Rough figures, taken from calculations and perturbed at random

cubic Y2O3 in Ia-3, V_Y-H_i pair | approximate HSE06 | fixed-charge binding energy for v_Y(-3) + H_i(-1) → v_Y–H_i(-4) -0.94 eV
HfZrO4 in Pc, C on the O sublattice immediately neighbouring Sc substituting for Hf, an ordered alloy | approximate HSE06 | energy gain upon C_O(+2) + Sc_Hf(-1) → C_O–Sc_Hf(+1) 0.44 eV
HfSiO4 in I41/amd, B_Si-Ti_Hf pair | approximate HSE06 | binding energy of the neutral pair 0.27 eV
wurtzite AlN, single Ga atom replacing Al in the first coordination shell of substitutional Y on the Al site | approximate HSE06 | binding energy (positive if they attract) (Ga_Al(0) + Y_Al(+1) → Ga_Al–Y_Al(+1)) -0.04 eV
CuAu-I ordered InGaAs2, Si-on-In substitution next to a vacant In site, an ordered alloy | approximate HSE06 (remark: v_In can rearrange into a lower defect) | binding energy of the pair in charge state -2 0.86 eV
wurtzite GaN in P63mc, Al substituting for Ga adjacent to one C atom in place of a host Ga atom | approximate HSE06 | binding energy (attraction positive) for Al_Ga(0) + C_Ga(+1) → Al_Ga–C_Ga(+1) -0.34 eV
c-BN, Si at a site normally held by B and Si at a site normally held by B on neighbouring sites | approximate HSE06 | E_B (neutral) 2.06 eV
α-Al2O3, Ca on Al's site next to Ga on Al's site | approximate HSE06 | binding energy associated with Ca_Al(0) + Ga_Al(0) → Ca_Al–Ga_Al(0) -0.14 eV
β-Ga2O3 in C2/m, nearest-neighbour pair of C substituting for O and the In-on-Ga substitution | approximate HSE06 | energy lowering upon pairing, C_O(-2) + In_Ga(0) → C_O–In_Ga(-2) -0.03 eV
HfO2 in Pca21, 1NN complex of the H_i defect with F occupying one O site | approximate HSE06 | binding energy (Fermi level at mid-gap) -0.22 eV
bixbyite In2O3, nearest-neighbour pair of one C atom in place of a host O atom and W on the In sublattice | approximate HSE06 (remark: C_O–W_In(+5) has rearranged away from the named sites; the host may rearrange around C_O–W_In(+5); C_O–W_In(+5) may not be converged; a level of C_O–W_In may be missing) | fixed-charge binding energy (q = +5) -1.62 eV
monoclinic ZrO2, nearest-neighbour configuration of Ca at a site normally held by Zr and La substituting for Zr | approximate HSE06 (remark: the host may rearrange around Ca_Zr–La_Zr(+2); the host may rearrange around Ca_Zr(0); the host may rearrange around La_Zr(+2)) | binding energy with the Fermi level at the host's own trapped hole's level 0.81 eV
zinc-blende GaP in F-43m, nearest-neighbor pair of an extra, interstitial H atom and substitutional Si on the Ga sublattice | approximate HSE06 | pair binding energy for a Fermi level at the conduction band's bottom 1.11 eV
α-quartz SiO2, S on the O sublattice next to Ga occupying one Si site | approximate HSE06 | stabilization energy of the pair in Ga_Si(-1) + S_O(+1) → Ga_Si–S_O(0) 1.66 eV
4H-SiC in P63mc, nearest-neighbour pair of a vacant C site and an interstitial H atom | approximate HSE06 | binding energy (positive if they attract) (Fermi level at the conduction band's bottom) 1.15 eV
β-Si3N4 in P63/m, Al_Si-C_N pair | approximate HSE06 | energy lowering upon pairing, Al_Si(-1) + C_N(-1) → Al_Si–C_N(-2) -1.61 eV
quartz-type GeO2, Hf on Ge's site next to interstitial H | approximate HSE06 | energy lowering upon pairing, Hf_Ge(0) + H_i(+1) → Hf_Ge–H_i(+1) 0.06 eV
bixbyite Sc2O3, nearest-neighbor pair of Mg substituting for Sc and Al at a Sc site | approximate HSE06 (remark: the host may rearrange around Al_Sc–Mg_Sc(+2); the host may rearrange around Mg_Sc(+1)) | binding energy (positive if they attract) (Al_Sc(+1) + Mg_Sc(+1) → Al_Sc–Mg_Sc(+2)) 0.07 eV
silicon, S on Si's site next to interstitial C | approximate HSE06 (remark: S_Si–C_i(0) can rearrange into a lower defect; S_Si–C_i(0) has rearranged away from the named sites; S_Si–C_i can rearrange into a lower defect) | binding energy (positive if they attract) (between neutral defects) 2.48 eV
rutile SnO2, nitrogen at an oxygen site beside nitrogen at an oxygen site | approximate HSE06 | binding energy (positive if they attract) (N_O(0) + N_O(0) → N_O–N_O(0)) -0.32 eV
diamond, nearest-neighbor pair of P in place of one C atom and P at a C site | approximate HSE06 (remark: P_C–P_C(0) has rearranged away from the named sites; the host may rearrange around P_C–P_C(0)) | pair binding energy at total charge 0 1.58 eV
orthorhombic Si2N2O, B_Si-H_i pair | approximate HSE06 | binding energy (positive if they attract) (Fermi level at mid-gap) 1.15 eV
wurtzite BeO, Be vacancy next to a V_Be vacancy | approximate HSE06 (remark: v_Be–v_Be(-3) may not be converged; v_Be–v_Be can rearrange into a lower defect) | fixed-charge binding energy (q = -3) -0.54 eV
hexagonal La2O3 in P-3m1, N-on-O substitution paired with Zr substituting for La at nearest-neighbour distance | approximate HSE06 | defect-pair binding energy for N_O(-1) + Zr_La(-1) → N_O–Zr_La(-2) -0.05 eV